FeW7Se16 (P-6m2) by ML-r2SCAN meta-GGA -> G-modulus 27.7 GPa